Note: every value here is a machine-learned estimate of the named method's result; none was calculated or measured. Some random noise has been added.

The association energy (energy released on pairing, with all species neutral) that ML-estimated HSE06 assigns to the nearest-neighbour configuration of one Mo atom in place of a host Si atom and one Cu atom in an interstitial position in Si is 2.0 eV.
For the film-substrate work of separation (including relaxation, with the impurity remaining on the surface where it is more stable) for Ti-ended Ti3AlC2(0001) (312 MAX structure) covered first with 11.3 S atoms per square nanometre and then with TiN(001) (remark: this method has passed no lab check, and failed one on pairs that react), the ML-estimated r2SCAN+rVV10 value is 1.2 J/m2.
Q: What is the ML-estimated r2SCAN bulk-to-interface transfer energy (dopant energy at the best interface site minus that in the semiconductor) for a substitutional B atom at the interface that Si(111) forms with Ta5Si3 (relaxed from COD 1528331) (remark: an idealized interface)? A: about -0.8 eV.
The relaxed work of separation (cost per unit area of detaching the film, with the impurity on the more favourable face) for the interface between Au(001) and rutile-type IrO2(100) containing 4.7e14 atoms/cm² of Zr (remark: not checked against measurements), according to ML-estimated r2SCAN, is 0.3 J/m².
Evaluating the interfacial segregation energy for the Zr2Cu/Si(111) interface with Zn at a site normally held by Si (remark: an idealized interface) with ML-estimated r2SCAN gives -1.82 eV.
Question: For substitutional P at the interface of Si(110) with an overlayer of CaSi (remark: an idealized interface), what is the interfacial dopant segregation energy in ML-estimated r2SCAN? Answer: about -0.9 eV.
In this work, the interstitial detachment energy (cost of moving the added interstitial far from the cluster, all species neutral) for one Li atom in an interstitial position added to the As2V cluster in Si (Fd-3m) at the ML-estimated HSE06 level is about 2.0 eV.
Estimated neutral-pair binding energy for monoclinic ZrO2 containing the Te-on-O substitution and Fe at an interstitial site as nearest neighbours (ML-estimated HSE06): -0.4 eV.
The relaxed interfacial work of separation for the Pt(001)/ZrO2(001) (tetragonal zirconia structure) boundary decorated with O impurities at 1.5e14 cm⁻² (remark: this method failed a lab check: a work of adhesion's change between two substrates), according to ML-estimated r2SCAN+rVV10, is 1.4 J/m2.
The binding energy (separated minus paired, all defects neutral) obtained with ML-estimated HSE06 for a complex of a single Au interstitial and Sb substituting for N at nearest-neighbour separation in bulk hexagonal BN is 0.88 eV.
Applied to a film of Cu(111) on HfO2(111) (baddeleyite structure) with O at a dose of 1.4e15 cm^-2 at the interface (remark: this method failed a lab check: a work of adhesion's change between two substrates), ML-estimated r2SCAN+rVV10 gives the interfacial work of separation as 0.41 J/m2.
What does ML-estimated r2SCAN give for the interfacial work of separation (both surfaces relaxed, impurity retained by the one that binds it more strongly) of an overlayer of Au(111) on rock salt-type TiN(001) with C at a coverage of 0.83 ML at the buried interface (remark: not checked against measurements)? 0.4 J/m².
